Task: estimate the ML-r2SCAN+U+rVV10 result for Cs2K2V3Co2F17 (space group P-1).
Answer: effective mass (holes) 25.5 m_e

Task: estimate the ML-r2SCAN+U result for NaFe4CrO8 (space group C2/m).
Answer: effective mass (holes) 3.6 m_e

Task: estimate the ML-r²SCAN result for RbMn$_{3}$As$_{6}$O$_{20}$ (space group C222$_{1}$, #20).
Answer: effective mass (holes) 9.8 m_e

Q: What does ML-r²SCAN give for PbGaF$_{5}$ (space group C2/c, #15)?
A: The effective mass (holes) is 2.85 m_e.

Q: What does ML-r2SCAN+rVV10 give for Na$_{6}$Ta$_{2}$VHg$_{3}$Te$_{12}$ (space group P2$_{1}$/c, #14)?
A: The effective mass (holes) is 5.2 m_e.

Q: What does ML-r2SCAN+rVV10 give for Ba$_{2}$N$_{2}$Te (space group C2/c, #15)?
A: The effective mass (holes) is 2.42 m_e.

Q: What does ML-r²SCAN give for YAu$_{8}$Sc$_{7}$S$_{16}$ (space group Pm, #6)?
A: The effective mass (holes) is 0.92 m_e.

Task: estimate the ML-r2SCAN+rVV10 result for RaSe$_{2}$ (space group C2/c, #15).
Answer: effective mass (holes) 1.51 m_e

Task: estimate the ML-r2SCAN+rVV10 result for CaBe$_{2}$Se$_{3}$ (space group Cc, #9).
Answer: effective mass (holes) 0.84 m_e

Q: What does ML-r²SCAN give for Cs2Mg2O3 (space group C2/m)?
A: The effective mass (holes) is 4.1 m_e.

Q: What does ML-r²SCAN give for AgAcMo2O8 (space group I-4)?
A: The effective mass (holes) is 6.9 m_e.

Q: What does ML-r2SCAN+rVV10 give for C$_{11}$H$_{8}$FAu$_{3}$O (space group Pc, #7)?
A: The effective mass (holes) is 1.62 m_e.